Predictions of a model fitted to DFT for materials that may not exist

Q: What does ML-r²SCAN+U give for ordered Ta0.5Nb0.5O2 [I41md]?
A: The mh* is 1.49 m_0.

Q: What does ML-r²SCAN with HSE06 band edges give for ScCo on InGaAs2(001) (remark: this method failed a lab check)?
A: The ΦBn is -0.33 eV.

Q: What does ML-r2SCAN give for Hf2ZrTc [Cmcm]?
A: The compression modulus is 129 GPa.

Q: What does ML-HSE06 give for Tl2SrPaBr8 [P2/m]?
A: The predicted Eg is 3.14 eV.

Task: estimate the ML-r²SCAN+rVV10 result for the (10-10) surface of BAs [P63mc].
Answer: γ_surf 1.51 J/m²

Q: What does ML-r²SCAN+rVV10 with HSE06 band edges give for AcCl3(10-10) (P63/m) covered by LaP(100) (Fm-3m)?
A: The barrier height for holes going from the film to the substrate is 4.32 eV.

Q: What does ML-HSE06 give for Rb2Mg(SeO3)2 [R-3m]?
A: The predicted Eg is 6.12 eV.

Task: estimate the ML-r2SCAN result for Nb2O5 [I4/m] (at 300 K).
Answer: κL (isotopically pure) 6.4 W m⁻¹ K⁻¹